Surrogate-model predictions for possibly hypothetical materials (not first-principles results)

## Li2Tl2GeSe4 (space group C222)
ML-r2SCAN+rVV10 results
predicted bandgap energy: 1.4 eV

## CoGa3Os5 (space group Cmmm)
ML-r2SCAN results
predicted bandgap energy: 0.0 eV

## Mg3Pd2PtIn3 (space group P-62m)
ML-r2SCAN results
predicted bandgap energy: 0.0 eV

## Mg6MnVO8 (space group Fm-3m)
ML-r2SCAN+U results
predicted bandgap energy: 2.1 eV

## NaTa6Ga2C5 (space group P3m1)
ML-r2SCAN results
predicted bandgap energy: 0.0 eV

## Ta8WN9 (space group R3m)
ML-r2SCAN results
predicted bandgap energy: 0.0 eV

## Zr5AgBi3 (space group P63/mcm)
ML-r2SCAN results
predicted bandgap energy: 0.0 eV

## RaVPb2F10 (space group Immm)
ML-r2SCAN+U results
predicted bandgap energy: 1.8 eV

## Ti4Co5Cr (space group P4/mmm)
ML-r2SCAN results
predicted bandgap energy: 0.0 eV

## Sc4Au2ZnGa (space group R-3m)
ML-r2SCAN results
predicted bandgap energy: 0.0 eV

## La8In2Pd (space group C2/m)
ML-r2SCAN results
predicted bandgap energy: 0.0 eV

## Y3ZrP4 (space group R-3m)
ML-r2SCAN results
predicted bandgap energy: 0.0 eV

## C14H12N2O2 (space group P21/c)
ML-r2SCAN+rVV10 results
predicted bandgap energy: 2.6 eV

## AlO(PO4) (space group Pna21)
ML-r2SCAN results
predicted bandgap energy: 4.3 eV

## In3PTe3 (space group Cc)
ML-r2SCAN results
predicted bandgap energy: 0.5 eV

## Np3RhC4 (space group Immm)
ML-r2SCAN results
predicted bandgap energy: 0.0 eV

## Ta4Zn3 (space group P6/mmm)
ML-r2SCAN results
predicted bandgap energy: 0.0 eV

## Tl3Sc5O12 (space group R-3)
ML-r2SCAN results
predicted bandgap energy: 2.0 eV

## YMnSi2 (space group P21/m)
ML-r2SCAN results
predicted bandgap energy: 0.0 eV

## Sr4TaVO8 (space group Cmmm)
ML-r2SCAN+U results
predicted bandgap energy: 1.3 eV

## Cs11NaO3 (space group Pmn21)
ML-r2SCAN+rVV10 results
predicted bandgap energy: 0.0 eV

## Fe2Ni3Pt4 (space group C2/m)
ML-r2SCAN results
predicted bandgap energy: 0.0 eV

## CdTlAs (space group Pnma)
ML-r2SCAN+rVV10 results
predicted bandgap energy: 0.1 eV

## MnCr2Si6Sn6C3 (space group P4mm)
ML-r2SCAN results
predicted bandgap energy: 0.0 eV